# Machine-learning estimates for possibly hypothetical materials

formula & space group & functional & ω$_{p}$ [eV] \\
\hline
Al24 Cu4 Ni2 Rh3 & P$\bar{3}$m1 & ML-r2SCAN & 4.4 \\
Al1 As3 Mn3 & P6$_{3}$mc & ML-r2SCAN+rVV10 & 1.5 \\
Al12 Ca1 Cd4 Ga1 Mg17 & Pm & ML-r2SCAN & 4.3 \\
Mn3Fe2Cu2Pd6 & R-3m & ML-r2SCAN & 4.6 \\
ordered FeSb$_{0.25}$As$_{0.75}$ & Pc & ML-r2SCAN & 1.7 \\
As4 Au1 Cu3 Sb4 & Fm$\bar{3}$m & ML-r2SCAN & 5.9 \\
Ba2 Bi1 Rh4 Sb3 & P$\bar{4}$m2 & ML-r2SCAN & 3.5 \\
NbMnPt6 & P4/mmm & ML-r2SCAN & 3.2 \\
Al9 Fe3 Y1 & C2/m & ML-r2SCAN & 3.2 \\
Au1 Pd5 Pt6 & Immm & ML-r2SCAN & 5.4 \\
Bi1 Ga5 P4 & Pmm2 & ML-r2SCAN+rVV10 & 1.9 \\
Sr3Ni4 & P-3m1 & ML-r2SCAN & 2.7 \\